Surrogate-model predictions for materials that may not exist (not first-principles results).

compound; space group; case; theory; migration barrier [eV]
orthorhombic TiRu3O8; Immm; oxygen vacancy migration, path: the easiest; ML-r²SCAN on a learned potential's paths; 1.44
tetragonal Hg5Ga2S8; I-4m2; sulfur hopping between interstitial positions, path: the easiest; ML-HSE06 on a learned potential's paths; 0.49
Ac3InSe6; Cmc21; In migration by the interstitial mechanism, charge: 2, path: the easiest; ML-HSE06 on a learned potential's paths; 0.70
rhombohedral Ge2AsSe2; R-3m; selenium vacancy migration, path: the easiest; ML-r²SCAN+rVV10 on a learned potential's paths; 0.98
Cu2GeS3; Cc; Cu migration by the interstitial mechanism, charge: 1, path: the easiest; ML-r²SCAN on a learned potential's paths; 0.13
orthorhombic V4W3Se12; Pmma; selenium vacancy migration, path: the easiest; ML-r²SCAN on a learned potential's paths; 1.64
cubic nickel oxide; -; nickel vacancy migration, ion charge: 2, path: the easiest; ML-r²SCAN on a learned potential's paths; 1.96
Ba2ZrS4; I4/mmm; S migration by the vacancy mechanism, charge: -2, path: the easiest; ML-HSE06 on a learned potential's paths; 0.66
orthorhombic YMg2Ga7Se22; I222; selenium hopping between interstitial positions, path: the easiest; ML-r²SCAN+rVV10 on a learned potential's paths; 0.59
SnSiF6; Fm-3m; F migration by the vacancy mechanism, charge: 1, path: the easiest; ML-HSE06 on a learned potential's paths; 0.19
tetragonal Ga3CrO6; P-4m2; chromium vacancy migration, ion charge: 3, path: the easiest; ML-HSE06 on a learned potential's paths; 3.09
cubic Mg3Ga; Pm-3m; gallium hopping between interstitial positions, path: the easiest; ML-r²SCAN on a learned potential's paths; 0.32
Na2AgAlAs2; Ibam; As migration by the interstitial mechanism, path: the easiest; ML-HSE06 on a learned potential's paths; 0.47
tetragonal ZnCd8Se2S7; P42/m; selenium vacancy migration, ion charge: 1, path: the easiest; ML-HSE06 on a learned potential's paths; 1.51
BeP2O6; C222; Be migration by the vacancy mechanism, charge: 2, path: the easiest; ML-r²SCAN on a learned potential's paths; 1.64
tetragonal Cu2Pd; I4/mmm; copper vacancy migration, path: the easiest; ML-r²SCAN on a learned potential's paths; 0.69
triclinic Sr2BiV3O11; P-1; strontium hopping between interstitial positions, ion charge: 2, path: the easiest; ML-HSE06 on a learned potential's paths; 0.74
BaV2Te6; C222; Ba migration by the vacancy mechanism, charge: 2, path: the easiest; ML-r²SCAN on a learned potential's paths; 1.28
monoclinic Ca3MnTe4; Cm; tellurium hopping between interstitial positions, path: the easiest; ML-HSE06 on a learned potential's paths; 0.41
tetragonal Na2UO4 (sodium monouranate); I4/mmm; sodium vacancy migration, ion charge: 1, path: the easiest; ML-r²SCAN on a learned potential's paths; 0.66
tetragonal CaNi4Ge2; I4/mcm; nickel vacancy migration, path: the easiest; ML-r²SCAN on a learned potential's paths; 0.99
orthorhombic Ra6Sr4Ti5O20; Amm2; oxygen vacancy migration, ion charge: -2, path: the easiest; ML-r²SCAN on a learned potential's paths; 0.69
Ba3SiO5; I4/mcm; Ba migration by the vacancy mechanism, charge: 2, path: the easiest; ML-r²SCAN on a learned potential's paths; 1.28
orthorhombic LaRhO3 (lanthanum rhodate); Pnma; lanthanum vacancy migration, ion charge: 3, path: the easiest; ML-HSE06 on a learned potential's paths; 2.67
monoclinic V4TePt3O8; Cm; oxygen hopping between interstitial positions, path: the easiest; ML-r²SCAN+U on a learned potential's paths; 0.88
tetragonal Ba3Ti2O7; I4/mmm; oxygen vacancy migration, ion charge: -2, path: the easiest; ML-r²SCAN on a learned potential's paths; 0.72
Ba2Sr4Cu3Se3O6; P-1; Se migration by the vacancy mechanism, charge: 2, path: the easiest; ML-r²SCAN on a learned potential's paths; 1.12
La2In; Pnma; La migration by the interstitial mechanism, path: the easiest; ML-r²SCAN on a learned potential's paths; 0.24
monoclinic RbAl3Ag6B4O14; P21; aluminum hopping between interstitial positions, ion charge: 2, path: the easiest; ML-r²SCAN+rVV10 on a learned potential's paths; 1.41
BeP4; C2/c; P migration by the vacancy mechanism, path: the easiest; ML-HSE06 on a learned potential's paths; 0.90
monoclinic Sc2Te2S; C2/m; scandium vacancy migration, ion charge: 2, path: the easiest; ML-HSE06 on a learned potential's paths; 1.12
rhombohedral Ta8Ge; R-3; tantalum vacancy migration, path: the easiest; ML-r²SCAN on a learned potential's paths; 0.89